Surrogate-model predictions

monoclinic HfO2, Co_i-Cu_i pair
functional: ML-predicted HSE06
remark: shallow levels aren't counted
+5/+4 thermodynamic level (from VBM): 0.94 eV